| Compound | Method | Remark | n-type SBH [eV] |
|---|---|---|---|
| ScCo/BeTe(001) | ML-r2SCAN with HSE06 band edges | this method failed a lab check | 1.51 |
| LaPd3/AlP(001) | ML-r2SCAN with HSE06 band edges | this method failed a lab check | 0.65 |
| ScZn/GaN(10-10) | ML-r2SCAN with HSE06 band edges | this method failed a lab check | 0.65 |
| PdGa5/AlGaAs2(001) | ML-r2SCAN with HSE06 band edges | this method failed a lab check | 1.00 |
| Hf2Ga3/F-terminated diamond(001) | ML-r2SCAN with HSE06 band edges | this method failed a lab check | 0.69 |
| Yb3Si5 on F-terminated diamond(001) | ML-r2SCAN with HSE06 band edges | this method failed a lab check | 0.74 |
| TaRu on diamond(001) | ML-r2SCAN with HSE06 band edges | this method failed a lab check | 4.16 |
| Hf4CuSi4/CdS(0001) | ML-r2SCAN with HSE06 band edges | this method failed a lab check | -0.29 |
| Pt5Ga3/c-BN(110) | ML-r2SCAN with HSE06 band edges | this method failed a lab check | 2.72 |
| Y5Si3/3C-SiC(001) | ML-r2SCAN with HSE06 band edges | this method failed a lab check | 0.39 |
| Nb3Ga/ZnO(000-1) | ML-r2SCAN with HSE06 band edges | this method failed a lab check | 0.10 |
| Hf5Ga3/ZnO(0001) | ML-r2SCAN with HSE06 band edges | this method failed a lab check | -0.67 |
| YRh2/GaN(000-1) | ML-r2SCAN with HSE06 band edges | this method failed a lab check | 0.25 |
| ScRh3 on CdSe(0001) | ML-r2SCAN with HSE06 band edges | this method failed a lab check | -0.46 |
| HfN on AlGaN2(0001) | ML-r2SCAN with HSE06 band edges | this method failed a lab check | 1.59 |
| PtBi/ZnO(0001) | ML-r2SCAN with HSE06 band edges | this method failed a lab check | -0.43 |
| TaNi2Ga/SiGe(110) | ML-r2SCAN with HSE06 band edges | this method failed a lab check | 0.62 |
| Sc5Si3/O-terminated diamond(001) | ML-r2SCAN with HSE06 band edges | this method failed a lab check | 3.24 |
| La/AlN(000-1) | ML-r2SCAN with HSE06 band edges | this method failed a lab check | 2.44 |
| Sc5Si3/GaAs(110) | ML-r2SCAN with HSE06 band edges | this method failed a lab check | 0.42 |
| ErAu2/Ge(111) | ML-r2SCAN with HSE06 band edges | this method failed a lab check; 4f levels left out | 0.40 |
| Mn3Si on ZnTe(110) | ML-r2SCAN with HSE06 band edges | this method failed a lab check | 1.04 |
| MoB on AlGaAs2(001) | ML-r2SCAN with HSE06 band edges | this method failed a lab check | 0.99 |
| MgGa2/SiGe(110) | ML-r2SCAN with HSE06 band edges | this method failed a lab check | 0.76 |